Surrogate-model predictions

| crystal | method | remark | result |
|---|---|---|---|
| tetragonal titanium aluminide (101) with a hexagonal zirconium diboride (0001) overlayer | surrogate r2SCAN+rVV10 | - | ideal work of separation (W<sub>sep</sub>) 5.2 J m-2 |
| cubic YIr<sub>2</sub>(111) with a cubic copper(100) overlayer | surrogate r2SCAN+rVV10 | - | ideal work of separation (W<sub>sep</sub>) 3.1 J m-2 |
| hexagonal zinc sulfide (0001)A with a cubic MgAu(111) overlayer | surrogate r2SCAN+rVV10 | this method failed a lab check: work of separation | ideal work of separation (W<sub>sep</sub>) 1.4 J m-2 |
| Pnma Ru2Si(001) on Fm-3m Cs2ZrCl6(100) | surrogate r2SCAN+rVV10 | this method failed a lab check: work of separation | ideal work of separation (W<sub>sep</sub>) 0.4 J m-2 |
| P6222 NbGe2(10-11) on P6/mmm YCu5(11-21) | surrogate r2SCAN+rVV10 | - | ideal work of separation (W<sub>sep</sub>) 2.9 J m-2 |
| I4/mmm In(001) on P-4m2 Ga2AsP(100) [zincblende (110)] | surrogate r2SCAN+rVV10 | this method failed a lab check: work of separation | ideal work of separation (W<sub>sep</sub>) 1 J m-2 |
| cubic zinc sulfide (110) with a rhombohedral KPrO<sub>2</sub>(10-14) overlayer | surrogate r2SCAN+rVV10 | - | ideal work of separation (W<sub>sep</sub>) 0.6 J m-2 |
| antimony(0001) in contact with Ti-terminated Ti<sub>2</sub>AlC(0001) | surrogate r2SCAN+rVV10 | this method has passed no lab check, and failed one on pairs that react | separation work 2.3 J m-2 |
| Fd-3m ZnAl2O4(100) on P-421m BaTe3(001) | surrogate r2SCAN+rVV10 | - | ideal work of separation (W<sub>sep</sub>) 1.2 J m-2 |
| hexagonal tantalum diboride (0001) with a tetragonal diplatinum silicide (100) overlayer | surrogate r2SCAN+rVV10 | - | ideal work of separation (W<sub>sep</sub>) 4.4 J m-2 |
| Im-3 IrAs3(110) on F-43m CuI(110) | surrogate r2SCAN+rVV10 | - | ideal work of separation (W<sub>sep</sub>) 0.9 J m-2 |
| cubic ScRh<sub>3</sub>(111) with a hexagonal zirconium(0001) overlayer | surrogate r2SCAN+rVV10 | - | ideal work of separation (W<sub>sep</sub>) 4.8 J m-2 |
| cubic MgPd(100) with a cubic cobalt monosilicide (100) overlayer | surrogate r2SCAN+rVV10 | - | ideal work of separation (W<sub>sep</sub>) 3.5 J m-2 |
| tetragonal TiAlN<sub>2</sub>(001) [rock salt (100)] with a rhombohedral Zr<sub>3</sub>O(0001) overlayer | surrogate r2SCAN+rVV10 | - | ideal work of separation (W<sub>sep</sub>) 3.4 J m-2 |
| orthorhombic lanthanum yttrium oxide (100) with a cubic LiGa(110) overlayer | surrogate r2SCAN+rVV10 | this method failed a lab check: work of separation | ideal work of separation (W<sub>sep</sub>) 1.2 J m-2 |
| orthorhombic potassium triselenide (010) with a tetragonal barium molybdate (112) overlayer | surrogate r2SCAN+rVV10 | - | ideal work of separation (W<sub>sep</sub>) 0.4 J m-2 |
| rhombohedral indium monoselenide (0001) with a cubic platinum(100) overlayer | surrogate r2SCAN+rVV10 | this method failed a lab check: work of separation | ideal work of separation (W<sub>sep</sub>) 1.2 J m-2 |
| I4/mcm TiSb2(110) on Imm2 Cu2GeTe3(121) | surrogate r2SCAN+rVV10 | - | ideal work of separation (W<sub>sep</sub>) 1.1 J m-2 |
| hexagonal silver cobalt oxide (0001) with a rhombohedral molybdenum disulfide (0001) overlayer | surrogate r2SCAN+rVV10 | - | ideal work of separation (W<sub>sep</sub>) 1.1 J m-2 |
| Im-3m Na(110) on P-4m2 InGaP2(001) [zincblende (100)] | surrogate r2SCAN+rVV10 | this method failed a lab check: work of separation | ideal work of separation (W<sub>sep</sub>) 1.1 J m-2 |
| hexagonal indium nitride (0001)B with a cubic zirconia(111) overlayer | surrogate r2SCAN+rVV10 | - | ideal work of separation (W<sub>sep</sub>) 2.3 J m-2 |
| tetragonal Ba<sub>2</sub>HfS<sub>4</sub>(001) with a hexagonal titanium diboride (10-12) overlayer | surrogate r2SCAN+rVV10 | this method failed a lab check: work of separation | ideal work of separation (W<sub>sep</sub>) 1.4 J m-2 |
| tetragonal diplatinum silicide (100) with a cubic LaMg<sub>3</sub>(100) overlayer | surrogate r2SCAN+rVV10 | - | ideal work of separation (W<sub>sep</sub>) 3 J m-2 |
| tetragonal Ta<sub>2</sub>Se(001) with a rhombohedral titanium(III) oxide (11-20) overlayer | surrogate r2SCAN+rVV10 | - | ideal work of separation (W<sub>sep</sub>) 0.4 J m-2 |